compound & method & remark & mass density ρ$_{m}$ [g/cc] \\
\hline
amorphous Ti69Sr31 oxynitride with 10% N & ML-r²SCAN+rVV10 & a learned potential made the glass & 4.14 \\
amorphous Co78Si22 & ML-r²SCAN & a learned potential made the glass & 7.93 \\
melt-quenched amorphous S-Se-Ag (46 at.% Se and 8 at.% Ag, balance S) & ML-r²SCAN+rVV10 & a learned potential made the glass & 3.75 \\
melt-quenched amorphous ZrHfTaON (32.11 at.% Zr, 1.71 at.% Hf, 0.34 at.% Ta, 60.58 at.% O and 5.27 at.% N) & ML-r²SCAN+rVV10 & a learned potential made the glass & 5.77 \\